## Si5H13NO (space group P212121)
ML-r²SCAN+rVV10 results
effective mass of electrons: 1.6 mₑ

## CsBe9Zn7CuTe17 (space group I-4m2)
ML-r²SCAN results
effective mass of electrons: 0.5 mₑ

## GaAuMnS₃ (space group P1)
ML-HSE06 with spin-orbit coupling where it matters, over all directions results
effective mass of electrons: 0.8 mₑ

## potassium fluorotitanate (K₂TiF₆) (space group P1)
ML-r²SCAN+U+rVV10 results
effective mass of electrons: 37 mₑ

## C₁₀H₇NS (space group P-1)
ML-r²SCAN+rVV10 results
effective mass of electrons: 5 mₑ

## Bi₂Sr₅O₂ (space group R-3m)
ML-r²SCAN+U results
effective mass of electrons: 0.21 mₑ

## C₁₂H₉Cl₄NO₂ (space group P-1)
ML-r²SCAN+rVV10 results
effective mass of electrons: 7 mₑ

## La3GaFeTeS7 (space group P2)
ML-r²SCAN results
effective mass of electrons: 4 mₑ

## Mg₂GeTa₂O₈ (space group C2/c)
ML-r²SCAN results
effective mass of electrons: 4 mₑ

## Zr₂SrO₅ (space group Pnma)
ML-r²SCAN results
effective mass of electrons: 1.3 mₑ

## Ti₃Y₂O₉ (space group Pnma)
ML-r²SCAN results
effective mass of electrons: 1.5 mₑ

## B₁₂H₁₄O₄S (space group P2₁)
ML-r²SCAN+rVV10 results
effective mass of electrons: 6 mₑ